Calculated results with some random noise added

- 4H-SiC (space group P63mc), Ga on Si's site next to Si on C's site: approximate hybrid DFT (HSE06) (remark: Ga_Si–Si_C can rearrange into a lower defect) binding energy ((Ga_Si–Si_C)^0 formed from Ga_Si^- + Si_C^+, energy released on pairing) 1.39 eV
- diamond cubic Si, In on a lattice site complexed with N on a lattice site (In_Si–N_Si): approximate hybrid DFT (HSE06) binding energy ((In_Si–N_Si)^0 formed from In_Si^- + N_Si^+, energy released on pairing) 1.52 eV
- wurtzite GaN (space group P63mc), Be-for-Ga substitution complexed with a F-for-N substitution (Be_Ga–F_N): approximate hybrid DFT (HSE06) binding energy ((Be_Ga–F_N)^- formed from Be_Ga^- + F_N^0, energy released on pairing) 0.64 eV
- monoclinic HfO2 (space group P21/c), Ba-for-Hf substitution complexed with a Si-for-Hf substitution (Ba_Hf–Si_Hf): approximate hybrid DFT (HSE06) (remark: the host may rearrange around Ba_Hf–Si_Hf(0); the host may rearrange around Ba_Hf(0)) binding energy ((Ba_Hf–Si_Hf)^0 formed from Ba_Hf^0 + Si_Hf^0, energy released on pairing) 1.93 eV
- wurtzite AlN, Ca-for-Al substitution complexed with a Ge-for-Al substitution (Ca_Al–Ge_Al): approximate hybrid DFT (HSE06) binding energy ((Ca_Al–Ge_Al)^0 formed from Ca_Al^- + Ge_Al^+, energy released on pairing) 0.74 eV